Predictions of a model fitted to DFT for known or invented materials (not calculations)

Q: What does an ML model of a dielectric-dependent hybrid + SOC give for β-AlGaO3/β-Y2O3, strained to β-Ga2O3 (−201) (remark: this method failed a lab check)?
A: The electron barrier from β-AlGaO3 into β-Y2O3 is 1.04 eV.

Q: What does an ML model of a dielectric-dependent hybrid + SOC give for Sr0.5Ca0.5ZrO3/LaAl0.5Y0.5O3, strained to KTaO3 (001) (remark: this method failed a lab check)?
A: The electron barrier from Sr0.5Ca0.5ZrO3 into LaAl0.5Y0.5O3 is 1.19 eV.